Predictions of a model fitted to DFT for possibly hypothetical materials:

monoclinic F4 Ho1 Na1 (C2/m) by ML-DFT (r2SCAN) → m_e* 0.60 m_e
K12Ti11WS30 (P1) by ML-DFT (r2SCAN) → m_e* 5.7 m_e